Predictions of a model fitted to DFT for known or invented materials (not first-principles results)

When Y2InGa2 (space group P4/mbm) is calculated with ML-r2SCAN, the modulus of rigidity is 50 GPa.

We ran an ML model of the study of adsorption in HSE06 (starting from r2SCAN's structures) on the (0001) facet of KSc2MoSi6N12 (space group P-62m) and found that its HSE06-calculated oxygen adsorption energy ΔE_O is 2.08 eV.

When ScAs (space group P63/mmc) is calculated with ML-r2SCAN (remark: without LO-TO splitting), the top zone-centre optical mode is 281 cm-1.

When a vacant Se site in Ra9CdIn2Bi6Se22 (space group P-1) is calculated with ML-r2SCAN+rVV10 with HSE06 band edges (remark: further charges may be stable), the (+/0) CTL above the VBM is 1.30 eV.

We ran ML-r2SCAN on FePd on amorphous ZrO2 (remark: a learned potential made the glass; this method failed a lab check) and found that its EWF is 4.58 eV.

We ran ML-r2SCAN+rVV10 on monolayer WSSe (Se side down) on Cu(100) and found that its unrelaxed work of separation W_sep is 0.83 J m⁻².

When Pt (111) [Fm-3m]/TiO2 (101) [P42/mnm] is calculated with ML-r2SCAN+rVV10 with HSE06 band edges (remark: this method failed a lab check), the barrier height ΦBn is 1.06 eV.

We ran ML-r2SCAN on Ba3WO6 (space group R-3) (evaluated at temperature T = 300 K) and found that its lattice thermal conductivity κ_pure of isotopically pure material is 2.78 W/m-K.

We ran ML-r2SCAN+rVV10 with HSE06 band edges on WSi2 (001) [I4/mmm]/WSe2 (0001) [P63/mmc] (remark: this method failed a lab check) and found that its barrier height ΦBn is 0.71 eV.

When KZnF3 (110) [Pm-3m]/Ag2MoO4 (111) [Fd-3m] is calculated with ML-r2SCAN+rVV10 with HSE06 band edges, the band offset VBM(KZnF3) − VBM(Ag2MoO4) is -2.36 eV.

When Ba2HfS4 (001) [I4/mmm]/ZrO2 (001) [P42/nmc] is calculated with ML-r2SCAN+rVV10 with HSE06 band edges, the band offset VBM(Ba2HfS4) − VBM(ZrO2) is 2.40 eV.

When the (112) surface of NiSi2P3 (space group Imm2) is calculated with an ML model of the study of adsorption in HSE06+D4 (starting from r2SCAN's structures), the ΔE_ads(CO) at the HSE06-D4 level is -1.08 eV.

When NiHfTeO6 (space group P-31c) is calculated with ML-r2SCAN+U and PBEsol+U, the high-frequency dielectric constant is 4.46.

When ML WSi2N4 contacted by Au (111) is calculated with ML-r2SCAN+rVV10, the unrelaxed work of separation W_sep is 0.49 J m⁻².

We ran ML-r2SCAN on the V3Pt/AlN (000-1) interface and found that its interfacial energy σ is 2.45 J m⁻².

We ran ML-HSE06 on Sr3HN3 (space group P-1) and found that its high-frequency dielectric constant is 5.18.

When Sb on Ge's site in K3Ge(OH)S3·H2O (space group P-1) is calculated with ML-HSE06 (remark: further charges may be stable), the (+/0) CTL above the VBM is 2.33 eV.

We ran ML-HSE06 + SOC on the junction between GaAs1−xSbx (x = 0.75) and Si1−xSnx (x = 0.03125), (001) orientation, at the in-plane lattice constant of Si (remark: this method failed a lab check) and found that its band offset CBM(Si0.96875Sn0.03125) − CBM(GaAs0.25Sb0.75) is -0.32 eV.

We ran ML-r2SCAN+rVV10 on amorphous Si72Cu15Mn13 oxynitride with 52% N (remark: a learned potential made the glass) and found that its Young's modulus (Y) is 147 GPa.

When N at the S position in Hg2ZnTeS2 (space group Cmc21) is calculated with ML-r2SCAN with HSE06 band edges (remark: further charges may be stable), the (+/0) CTL above the VBM is 0.10 eV.

We ran ML-r2SCAN on amorphous SiO2/HfO2 with a mixed-oxide dipole layer (75% Ta, 25% Y) (remark: a learned potential made the glass; this method failed a lab check; the HfO2 is largely crystalline) and found that its threshold voltage shift is -0.167 V.

When melt-quenched amorphous GeSe (atomic ratio Ge:Se = 13:87) is calculated with ML-r2SCAN+D3 (remark: a learned potential made the glass), the ΔE_form is -0.02 eV atom⁻¹.

When a Ge-on-Al antisite defect in ZnAl2GeN4 (space group I-42m) is calculated with ML-HSE06 (remark: further charges may be stable), the (+/0) CTL above the VBM is 4.22 eV.

When the amorphous Hf0.7Y0.3O1.35N0.34/4H-SiC heterojunction is calculated with ML-r2SCAN with hybrid band edges (remark: a learned potential made the glass; this method failed a lab check), the conduction-edge offset (barrier for electrons) is 0.27 eV.